Estimated by a model fitted to DFT

ML-estimated r2SCAN+rVV10 run on ThGe(100) [Fm-3m]/IrO2(110) [P4_2/mnm] interface finished: work of separation = 3.7 J/m²
ML-estimated r2SCAN+rVV10 run on R-3m PtCoO2(01-12) on P-4m2 AlInAs2(001) [zincblende (100)] (remark: this method failed a lab check: work of separation) finished: work of separation = 1.1 J/m²
ML-estimated r2SCAN+rVV10 run on Bi2Se3(0001) [R-3m]/CuI(11-20) [P6_3mc] interface finished: work of separation = 0.2 J/m²
ML-estimated r2SCAN+rVV10 run on TiAl3(112) [I4/mmm]/Pd4S(110) [P-42_1c] interface finished: work of separation = 4 J/m²
ML-estimated r2SCAN+rVV10 run on P6/mmm LaGa2(10-12) on Pm-3m AuZn(110) finished: work of separation = 2.3 J/m²
ML-estimated r2SCAN+rVV10 run on Ti(0001)/Co-terminated CoSi(111) stack (remark: this method has passed no lab check, and failed one on pairs that react) finished: work of separation = 4.6 J/m²
ML-estimated r2SCAN+rVV10 run on Ru(10-10) [P6_3/mmc]/BaO(100) [Fm-3m] interface (remark: this method failed a lab check: work of separation) finished: work of separation = 1.4 J/m²
ML-estimated r2SCAN+rVV10 run on Yb(100) [Fm-3m]/MgAl2O4(100) [Fd-3m] interface (remark: this method failed a lab check: work of separation) finished: work of separation = 2 J/m²
ML-estimated r2SCAN+rVV10 run on NbN(10-11) [P-6m2]/BiTi8O7(010) [Cmmm] interface finished: work of separation = 3.2 J/m²
ML-estimated r2SCAN+rVV10 run on W(111) [Im-3m]/Ta2Si(101) [I4/mcm] interface finished: work of separation = 5.1 J/m²
ML-estimated r2SCAN+rVV10 run on ScS(100) [Fm-3m]/CdTe(110) [F-43m] interface (remark: this method failed a lab check: work of separation) finished: work of separation = 0.4 J/m²
ML-estimated r2SCAN+rVV10 run on Ti2O(01-11) [P-3m1]/KCuO2(110) [Cmcm] interface (remark: this method failed a lab check: work of separation) finished: work of separation = 4.7 J/m²